Surrogate-model predictions

1. tetragonal IrO2(110) with a hexagonal YCo5(11-21) overlayer: surrogate r2SCAN+rVV10 separation work 3.37 J/m²
2. cubic PbSe(100) with a cubic VH2(110) overlayer: surrogate r2SCAN+rVV10 (remark: this method failed a lab check: work of separation) separation work 1.13 J/m²
3. rhombohedral La2GeI2(0001) with a cubic PdSb2(111) overlayer: surrogate r2SCAN+rVV10 (remark: this method failed a lab check: work of separation) separation work 0.59 J/m²
4. cubic Rh2P(111) with a tetragonal MoO2(001) overlayer: surrogate r2SCAN+rVV10 separation work 1.94 J/m²
5. cubic Li(100) with a hexagonal Pd2Ge(10-10) overlayer: surrogate r2SCAN+rVV10 separation work 2.3 J/m²
6. monoclinic ZnSiO3(100) with a hexagonal Pt2B(0001) overlayer: surrogate r2SCAN+rVV10 (remark: this method failed a lab check: work of separation) separation work 1.68 J/m²
7. cubic Ir(110) with a hexagonal WB2(0001) overlayer: surrogate r2SCAN+rVV10 separation work 6.58 J/m²
8. P63/mmc Zn(0001) on P63/mmc WS2(0001): surrogate r2SCAN+rVV10 (remark: this method failed a lab check: work of separation) separation work 0.38 J/m²
9. tetragonal BaTe3(101) with a rhombohedral Al2O3(0001) overlayer: surrogate r2SCAN+rVV10 separation work 1.08 J/m²
10. cubic ScNiBi(110) with a hexagonal V2AlC(0001) overlayer: surrogate r2SCAN+rVV10 (remark: this method failed a lab check: work of separation) separation work 3.2 J/m²
11. cubic TbTe(100) with a monoclinic CuAl(001) overlayer: surrogate r2SCAN+rVV10 separation work 1.46 J/m²
12. trigonal CaZn2P2(0001) with an orthorhombic Ag3Sn(100) overlayer: surrogate r2SCAN+rVV10 (remark: this method failed a lab check: work of separation) separation work 0.93 J/m²
13. Fd-3m LaNi2(110) on Pm-3m K3AuO(110): surrogate r2SCAN+rVV10 (remark: this method failed a lab check: work of separation) separation work 1.63 J/m²
14. P63/mmc Mo2GaC(0001) on Cmcm LaRh(010): surrogate r2SCAN+rVV10 separation work 2.94 J/m²
15. tetragonal IrO2(100) with an orthorhombic Cu2SnTe3(121) overlayer: surrogate r2SCAN+rVV10 separation work 1.2 J/m²
16. cubic NbRh3(100) with an orthorhombic NiSb2(010) overlayer: surrogate r2SCAN+rVV10 separation work 3.01 J/m²
17. cubic LaZn(110) with a trigonal Ni2In3(0001) overlayer: surrogate r2SCAN+rVV10 separation work 2.21 J/m²
18. cubic Sc3InN(110) with a cubic Nb3Sn(110) overlayer: surrogate r2SCAN+rVV10 separation work 2.99 J/m²
19. orthorhombic Bi2O2S(021) with a cubic HgF2(111) overlayer: surrogate r2SCAN+rVV10 separation work 0.95 J/m²
20. cubic SrPd2(111) with a trigonal PdTe2(0001) overlayer: surrogate r2SCAN+rVV10 separation work 1.71 J/m²
21. cubic HfW2(111) with a cubic TiIr3(100) overlayer: surrogate r2SCAN+rVV10 separation work 6.62 J/m²
22. tetragonal Si3Ge(112) [diamond structure (110)] with an orthorhombic Ru2Si(001) overlayer: surrogate r2SCAN+rVV10 (remark: this method failed a lab check: work of separation) separation work 3.83 J/m²
23. MgF2(110)–CoAl(110) interface: surrogate r2SCAN+rVV10 (remark: this method failed a lab check: a work of adhesion's change between two substrates) ideal work of separation (W_sep) 0.62 J/m²
24. orthorhombic Sr2PdO3(001) with a cubic HfMo2(111) overlayer: surrogate r2SCAN+rVV10 (remark: this method failed a lab check: work of separation) separation work 1.98 J/m²